Machine-learning estimates, not calculations

According to estimated HSE06, a Si–Al defect pair (Si_Zr–Al_Zr) in monoclinic ZrO2 has a binding energy (positive if they attract) (between neutral defects) of 0.79 eV. According to ML-predicted HSE06, a Mo–As defect pair (Mo_C–As_C) in diamond (C) (remark: shallow levels aren't counted) has a transition level above valence band (+3/+2) of 0.87 eV. At the ML-estimated HSE06 level, W hopping between interstitial positions in 3C-SiC (neutral) shows a migration barrier of 2.45 eV. At the ML-HSE06 level, a Be–Ge defect pair (Be_i–Ge_Al) in alpha-Al2O3 (R-3c) shows a binding energy (positive if they attract) (Ge_Al(-1) + Be_i(0) → Ge_Al–Be_i(-1)) of 1.41 eV.